Estimates, from a fitted model

# ML-estimated electron work function [eV]; ML-estimated Young modulus [gigapascals]; ML-estimated modulus of compression [GPa]; ML-estimated Debye temperature [K]; ML-estimated atomic volume Ω [Å^3]
KO4VZn 4.65 46.3 37.5 312 16.1
V0.94Cd0.06S 4.34 147 107 419 15.0
HfAgBiS4 5.19 53 58 199 23
SiTa2Te4 4.44 70 49.0 189 26
BiGe2KSe6 4.85 30.7 23.0 168 28
Co0.67Ni0.33Sb3 (space group Im-3) 4.64 134 94 282 23
RbSnCl3 (rubidium tin trichloride) 4.63 21.5 16.8 161 32
SnH5CN2F3 5.08 19.4 14.9 238 10.8